Estimated by a model fitted to DFT

alpha-quartz silicon dioxide (P3221, #154), As–Y complex (As_O–Y_Si)
functional: ML-HSE
remark: shallow levels aren't counted
double donor level (2+/1+) above E_v: 2.1 eV

m-hafnium dioxide, C–Li complex (C_O–Li_Hf)
functional: ML-HSE
remark: shallow levels aren't counted
donor level (1+/0) above E_v: 3.47 eV

3C-SiC (F-43m), Cu on Si's site next to interstitial H
functional: ML-predicted HSE
remark: shallow levels aren't counted
acceptor level (0/1−) above E_v: 0.64 eV

rhombohedral perovskite lanthanum aluminum oxide, Ga–Zr complex (Ga_Al–Zr_Al)
functional: estimated HSE
remark: shallow levels aren't counted
double donor level (2+/1+) above E_v: 0.03 eV

wurtzite ZnO (P63mc), N on O's site next to Zn on O's site
functional: ML-predicted HSE
remark: shallow levels aren't counted
transition level (3+/1+) above E_v: 1.3 eV

α-Al2O3 (R-3c), Ag on Al's site next to Zn on Al's site
functional: ML-predicted HSE
remark: shallow levels aren't counted
double acceptor level (1−/2−) above E_v: 1.77 eV

hafnon (hafnium orthosilicate), Ta–Co complex (Ta_Hf–Co_i)
functional: ML-estimated HSE
remark: shallow levels aren't counted
double acceptor level (1−/2−) above E_v: 6.12 eV

wurtzite AlN (P63mc), vacancy of N next to interstitial Be
functional: ML-predicted HSE
remark: shallow levels aren't counted
acceptor level (0/1−) above E_v: 4.89 eV

hexagonal lanthanum(III) oxide, As–Sc complex (As_O–Sc_La)
functional: ML-predicted HSE
remark: shallow levels aren't counted
donor level (1+/0) above E_v: 2.61 eV

cubic scandium(III) oxide, Mg–Ta complex (Mg_Sc–Ta_Sc)
functional: ML-predicted HSE
remark: shallow levels aren't counted
donor level (1+/0) above E_v: 4.81 eV

beta-gallia, gallium divacancy (V_Ga–V_Ga)
functional: ML-estimated HSE
remark: shallow levels aren't counted
triple acceptor level (2−/3−) above E_v: 2.48 eV

hexagonal gallium(III) nitride, Cu–Hf complex (Cu_Ga–Hf_Ga)
functional: ML-predicted HSE
remark: shallow levels aren't counted
donor level (1+/0) above E_v: 0.25 eV

diamond cubic elemental silicon, C–Cl complex (C_i–Cl_i)
functional: ML-estimated HSE
remark: shallow levels aren't counted
donor level (1+/0) above E_v: 0.46 eV

2H-MoS2 (P63/mmc), Al on Mo's site next to Se on S's site
functional: surrogate HSE
remark: shallow levels aren't counted
double acceptor level (1−/2−) above E_v: 0.56 eV

carbon (C) (Fd-3m, #227), In–N complex (In_C–N_C)
functional: estimated HSE
remark: shallow levels aren't counted
donor level (1+/0) above E_v: 0.41 eV

cassiterite (stannic oxide), Ge–Mg complex (Ge_Sn–Mg_Sn)
functional: ML-predicted HSE
remark: shallow levels aren't counted
donor level (1+/0) above E_v: 0.5 eV

zinc-blende cadmium(II) telluride (F-43m, #216), As–Br complex (As_Te–Br_Te)
functional: ML-estimated HSE
remark: shallow levels aren't counted
transition level (2+/0) above E_v: 0.02 eV

rutile TiO2 (P42/mnm), Nb on Ti's site next to interstitial vanadium (V, which isn't a vacancy)
functional: ML-predicted HSE
remark: shallow levels aren't counted
double donor level (2+/1+) above E_v: 2.93 eV

zinc-blende ZnSe (F-43m, #216), As–N complex (As_Zn–N_i)
functional: surrogate HSE
remark: shallow levels aren't counted
double donor level (2+/1+) above E_v: 0.03 eV

fluorite calcium difluoride, Sc–Li complex (Sc_Ca–Li_i)
functional: ML-HSE
remark: shallow levels aren't counted
donor level (1+/0) above E_v: 7.75 eV

hafnium zirconate (HfZrO4) (Pc, #7), Na–H complex (Na_Zr–H_i), ordered alloy
functional: surrogate HSE
remark: shallow levels aren't counted
double donor level (2+/1+) above E_v: 0.51 eV

cubic yttrium(III) oxide (Ia-3, #206), Ca–Ti complex (Ca_Y–Ti_Y)
functional: surrogate HSE
remark: shallow levels aren't counted
acceptor level (0/1−) above E_v: 4.06 eV

tetragonal strontium titanium oxide, In–Y complex (In_Ti–Y_Ti)
functional: ML-estimated HSE
remark: shallow levels aren't counted
double acceptor level (1−/2−) above E_v: 0.53 eV

2H-WSe2 (P63/mmc), As on W's site next to Sb on W's site
functional: estimated HSE
remark: shallow levels aren't counted
double acceptor level (1−/2−) above E_v: 0.72 eV